Properties predicted by machine learning for real and hypothetical materials (not first-principles results)

| crystal | symmetry | system | method | result |
|---|---|---|---|---|
| RhW2 | I4/mcm | (001) facet | an ML model of the study of adsorption in HSE06+D4 (starting from r²SCAN's structures) | adsorption energy ΔE_F calculated with HSE06+D4 -1.5 eV |
| AuNiGe | P4/nmm | (001) facet | ML-RPBE | energy of oxygen adsorption with the revised Perdew–Burke–Ernzerhof (RPBE) functional 2.5 eV |
| RhRu6AgTa2La2C2 | I4/m | (101) facet | ML-r²SCAN | E_ads(O) from r2SCAN -1.9 eV |
| Al2TiGe | P42/mmc | (112) facet | an ML model of the study of adsorption in HSE06+D4 (starting from r²SCAN+rVV10's structures) | adsorption energy ΔE_H calculated with HSE06+D4 -0.5 eV |
| AlMg3As3 | Cmcm | (100) facet | an ML model of the study of adsorption in HSE06+D4 (starting from r²SCAN's structures) | ΔE_ads(CO) at the HSE06-D4 level -0.4 eV |
| W2AlGe3 | P4mm | (001) surface | ML-RPBE | energy of chlorine adsorption with the revised Perdew–Burke–Ernzerhof (RPBE) functional -1.2 eV |
| BeNaAs | P4/nmm | (001) facet | an ML model of the study of adsorption in HSE06 (starting from r²SCAN's structures) | HSE06 ΔE_ads(S) 0.1 eV |
| MnRu2W | Cmcm | (001) facet | an ML model of the study of adsorption in HSE06+D4 (starting from r²SCAN's structures) | adsorption energy ΔE_H calculated with HSE06+D4 -1.0 eV |
| TbNiBi | F-43m | (100) surface | ML-RPBE | energy of carbon adsorption with the revised Perdew–Burke–Ernzerhof (RPBE) functional 3.1 eV |
| BeSr2P2 | R3 | (3-1-21) facet | an ML model of the study of adsorption in HSE06+D4 (starting from r²SCAN's structures) | adsorption energy ΔE_S calculated with HSE06+D4 -1.6 eV |
| Zn12V6Mg2HfO31 | P-1 | (110) facet | an ML model of the study of adsorption in HSE06 (starting from r²SCAN's structures) | HSE06 ΔE_ads(H) -0.5 eV |
| Mg6Ti2Sc | Cmcm | (110) facet | ML-RPBE | energy of hydrogen adsorption with the revised Perdew–Burke–Ernzerhof (RPBE) functional -0.5 eV |
| Mg4Ti4Ta2Mo6In2C9 | C2/m | (001) surface | an ML model of the study of adsorption in HSE06+D4 (starting from r²SCAN's structures) | adsorption energy ΔE_F calculated with HSE06+D4 -1.8 eV |
| ZnCuPt2 | I4/mmm | (101) facet | ML-RPBE | energy of oxygen adsorption with the revised Perdew–Burke–Ernzerhof (RPBE) functional 1.3 eV |
| ZrPd5Ge | P4/mmm | (221) surface | ML-RPBE | energy of hydrogen adsorption with the revised Perdew–Burke–Ernzerhof (RPBE) functional -0.5 eV |
| KCuTe2 | P4/nmm | (001) surface | ML-r²SCAN | adsorption energy of NH3 calculated with the r²SCAN functional -0.5 eV |
| Cu2InAlHo | Pm | (111) facet | an ML model of the study of adsorption in HSE06+D4 (starting from r²SCAN's structures) | adsorption energy ΔE_F calculated with HSE06+D4 -2.2 eV |
| Ni4Ti3Mg | R-3m | (11-26) facet | ML-RPBE | OH adsorption energy (RPBE) -1.7 eV |
| Ni4RhSb4Te | C2/m | (010) facet | ML-r²SCAN | E_ads(S) from r2SCAN -0.6 eV |
| TiRh4Sc3 | R-3m | (11-20) facet | an ML model of the study of adsorption in HSE06+D4 (starting from r²SCAN's structures) | adsorption energy ΔE_O calculated with HSE06+D4 -2.3 eV |
| Ta2Zr6Y2NO8 | P-6m2 | (11-20) facet | an ML model of the study of adsorption in HSE06 (starting from r²SCAN's structures) | energy of adsorption of CO from the Heyd–Scuseria–Ernzerhof (HSE06) functional -2.7 eV |
| hafnium germanate (HfGeO4) | I41/amd | (100) facet | ML-r²SCAN | adsorption energy of H2O calculated with the r²SCAN functional -1.1 eV |
| AlSm3C | P31c | (0001) facet | an ML model of the study of adsorption in HSE06 (starting from r²SCAN's structures) | HSE06 ΔE_ads(N) -2.1 eV |
| HfTiAl | P-3m1 | (10-13) surface | ML-r²SCAN | adsorption energy of OH calculated with the r²SCAN functional -2.5 eV |
| SrPd4Te2 | P42/mnm | (211) surface | ML-r²SCAN | E_ads(O) from r2SCAN 1.0 eV |
| MgIrBi | F-43m | (311) surface | ML-RPBE | energy of nitrogen adsorption with the revised Perdew–Burke–Ernzerhof (RPBE) functional 0.5 eV |
| SmPt3Ge | P4/nmm | (201) surface | an ML model of the study of adsorption in HSE06 (starting from r²SCAN's structures) | HSE06 ΔE_ads(O) 0.4 eV |
| Zr2TiC2 | C2/c | (10-1) facet | an ML model of the study of adsorption in HSE06+D4 (starting from r²SCAN's structures) | ΔE_ads(NH3) at the HSE06-D4 level -1.6 eV |
| IrCo4N | Pnma | (001) facet | ML-r²SCAN | E_ads(Cl) from r2SCAN -1.3 eV |
| MoTe3O12 | P-1 | (110) facet | an ML model of the study of adsorption in HSE06+D4 (starting from r²SCAN's structures) | adsorption energy ΔE_H calculated with HSE06+D4 -2.4 eV |
| TeAsN | P21/c | (120) facet | ML-RPBE | energy of hydrogen adsorption with the revised Perdew–Burke–Ernzerhof (RPBE) functional 0.2 eV |
| Ta3Sn | C2/c | (10-1) surface | ML-RPBE | energy of oxygen adsorption with the revised Perdew–Burke–Ernzerhof (RPBE) functional -2.1 eV |